Estimated by a model fitted to DFT

We ran estimated HSE06 on W on In's site next to interstitial Na in bixbyite In2O3 (Ia-3) (remark: shallow levels aren't counted) and found that its charge-state transition level (+3/+2) referenced to the VBM is 2.56 eV.

When a pair made of a Be interstitial and Bi on a lattice site in Ge-I is calculated with surrogate HSE06, the complex binding energy (> 0 is attractive) for Fermi level at the valence band maximum is -0.33 eV.

When a pair made of a Li interstitial and a Nb substitutional on Zr in m-ZrO2 is calculated with estimated HSE06 (remark: shallow levels aren't counted), the charge-state transition level (+2/+1) referenced to the VBM is 3.57 eV.

When Cl on N's site next to interstitial H in wurtzite GaN (P63mc) is calculated with ML-HSE06 (remark: shallow levels aren't counted), the charge-state transition level (+3/+1) referenced to the VBM is 1.59 eV.

We ran estimated HSE06 on a pair made of a P substitutional on Ga and a Ba substitutional on Ga in zinc-blende GaAs and found that its complex binding energy (> 0 is attractive) for Fermi level at the valence band maximum is 0.47 eV.

When Mn on Al's site next to interstitial H in wurtzite AlN (P63mc) is calculated with surrogate HSE06, the complex binding energy (> 0 is attractive) for Mn_Al^{-1} + H_i^{-1} → (Mn_Al–H_i)^{-2} is -0.38 eV.

When Pd migration by the interstitial mechanism in Ga2O3 (C2/m) (β-phase, charge +3) is calculated with ML-predicted HSE06, the migration barrier is 0.95 eV.

We ran ML-predicted HSE06 on Na on Hf's site next to Zr on Hf's site in monoclinic HfO2 (P21/c) and found that its complex binding energy (> 0 is attractive) for Fermi level in the middle of the gap is 0.07 eV.

We ran ML-estimated HSE06 on Ge on Hf's site next to Sc on Hf's site in HfZrO4 (Pc) (an ordered alloy) (remark: shallow levels aren't counted) and found that its charge-state transition level (0/-1) referenced to the VBM is 0.92 eV.

We ran ML-HSE06 on a pair made of a Mn interstitial and a Zr substitutional on Ti in tetragonal SrTiO3 (remark: shallow levels aren't counted) and found that its charge-state transition level (+2/+1) referenced to the VBM is 2.24 eV.

We ran ML-estimated HSE06 on F on O's site next to S on O's site in θ-Al2O3 (C2/m) (remark: shallow levels aren't counted) and found that its charge-state transition level (+1/-1) referenced to the VBM is 5.83 eV.

When a pair made of a vacancy on the Ge sublattice and a C substitutional on O in argutite (GeO2) is calculated with estimated HSE06, the complex binding energy (> 0 is attractive) for C_O^{+2} + V_Ge^{-2} → (C_O–V_Ge)^{0} is 6.25 eV.